# ML estimates for known or invented materials (not simulated directly)

ML-r2SCAN meta-GGA gives cubic NiGaSn in F4̄3m a plasma frequency of 7.44 eV.

ML-r2SCAN meta-GGA predicts that orthorhombic Cu₂Pd₁₄RhAu₇ in Cmm2 has a plasma frequency of 4.15 eV.

ML-r2SCAN meta-GGA gives orthorhombic CrFe₅Ni₆ in Immm a plasma frequency of 4.39 eV.

ML-r2SCAN meta-GGA gives SrScTi in Pnma a plasma frequency of 1.50 eV.

ML-r2SCAN meta-GGA predicts that tetragonal V₂AuY in I4/mmm has a plasma frequency of 2.80 eV.

ML-r2SCAN meta-GGA predicts that tetragonal PtAu₂Zn₃ in P4/mmm has a plasma frequency of 8.10 eV.

ML-r2SCAN meta-GGA gives rhombohedral Hf₃NbAl₈ in R3m a plasma frequency of 3.06 eV.

ML-r2SCAN meta-GGA predicts that BaCaAgGa in Amm2 has a plasma frequency of 2.96 eV.

ML-r2SCAN meta-GGA predicts that triclinic Mo₃AlGe₃Si₂ in P1 has a plasma frequency of 2.30 eV.

ML-r2SCAN meta-GGA gives tetragonal VMnIr₂ in P4/mmm a plasma frequency of 5.16 eV.

ML-r2SCAN meta-GGA predicts that orthorhombic Ca₉Ta₂Zn₆Mo in Fdd2 has a plasma frequency of 1.90 eV.

ML-r2SCAN meta-GGA predicts that tetragonal CaAg₉Al₂ in I4₁/amd has a plasma frequency of 4.57 eV.

ML-r2SCAN meta-GGA predicts that rhombohedral YAg₂Zn₉ in R3̄m has a plasma frequency of 4.11 eV.

ML-r2SCAN meta-GGA gives monoclinic Y₃RhNb in C2/m a plasma frequency of 2.22 eV.

ML-r2SCAN meta-GGA gives orthorhombic TiZnGaAl in Pmmm a plasma frequency of 5.24 eV.

ML-r2SCAN meta-GGA predicts that Sr3In2Ge2 in Immm has a plasma frequency of 2.43 eV.

ML-r2SCAN meta-GGA gives monoclinic BaAl₂Zn₁₁Ga₃Sn in Cm a plasma frequency of 4.89 eV.

ML-r2SCAN meta-GGA gives monoclinic NbB₃ in C2/c a plasma frequency of 5.17 eV.

ML-r2SCAN+rVV10 predicts that Ag3SnSe4 in I-42m has a plasma frequency of 2.41 eV.

ML-r2SCAN+rVV10 gives tetragonal LiMg₂CoAs₂ in P4̄m2 a plasma frequency of 1.69 eV.

ML-r2SCAN meta-GGA gives rhombohedral TiCoMn₂ in R3̄ a plasma frequency of 2.22 eV.

ML-r2SCAN meta-GGA gives orthorhombic MgHfMn₂ in Pmc2₁ a plasma frequency of 1.89 eV.

ML-r2SCAN meta-GGA gives cubic Ba₆La₂Si₃Pd₃Au₃ in I4̄3m a plasma frequency of 1.54 eV.

ML-r2SCAN meta-GGA predicts that monoclinic CaLa₃Ir₂ in P2₁/c has a plasma frequency of 1.89 eV.